Cu3Os/HfO2 | ML-DFT (r2SCAN) (remark: a learned potential made the glass) | work of separation with slabs frozen at the interface geometry: 1.41 J m⁻²
Pm-3m Ca3SnO(110)/I-4 Cu2ZnSnS4(100) interface | ML-r2SCAN+rVV10 (remark: this method failed a lab check) | W_sep: 1.74 J m⁻²
Os(0001)/rock salt-type SrO(001) interface | ML-r2SCAN+rVV10 with HSE06 band edges | ΦBn: 2.77 eV
Mg3CdIn2Cu6 in R-3m, rhombohedral | ML-DFT (r2SCAN) | ΔHf: -0.08 eV per atom
(Si0.74Ti0.26)O2 glass | an ML model of a learned potential | density ρ: 2.46 g/cm³
interface of AlAs0.4375P0.5625 with Al0.5Ga0.5P, (110) orientation, at the in-plane lattice constant of Al0.4375Ga0.5625P | ML-HSE06 with spin–orbit coupling (remark: this method failed a lab check) | conduction band lineup (second layer measured from the first layer): 0.33 eV
amorphous Cu58Sr25Ta17 oxide | ML-DFT (r2SCAN) (remark: a learned potential made the glass) | zero-frequency dielectric constant: 14.4
Cs21BaH7S16 in Cm, monoclinic | ML-r2SCAN and r2SCAN+rVV10 | static k value: 7.9
Se-Si-Ga glass (26 at.% Si and 20 at.% Ga, balance Se) | ML-r2SCAN with HSE06's shift (remark: a learned potential made the glass; this method failed a lab check) | estimated Tauc gap: 1.77 eV
Sr on AlSb(001) | ML-DFT (r2SCAN) | γ_int: -2.34 J m⁻²
Nd2MgAgO5 in Im-3, cubic, Ag–Nd antisite pair, charge: 0 | ML-DFT (r2SCAN) | antisite pair formation energy (nearby sites): 1.34 eV
Ag2Nb2Sn in Cm, monoclinic, (010) face | ML-DFT (r2SCAN) | E_vac − EF: 4.39 eV
Bi2OS2 in P4/nmm, tetragonal, substitutional F impurity at the O site, at the allowed chemical potentials that minimize its formation energy | ML-r2SCAN+rVV10 with HSE06 band edges (remark: further charges may be stable) | defect formation energy at mid-gap: -0.38 eV
silicon aluminum germanium oxide glass (Si0.48Al0.43Ge0.09O1.785) | ML-DFT (r2SCAN) (remark: a learned potential made the glass) | zero-frequency dielectric constant: 5.56
CaGe2 in R-3m | ML-DFT (r2SCAN) | room-temperature resistivity: 48 μΩ cm
Al(N3)3 in Pm-3m, cubic | ML-DFT (r2SCAN) | effective mass (holes): 3.5 m_0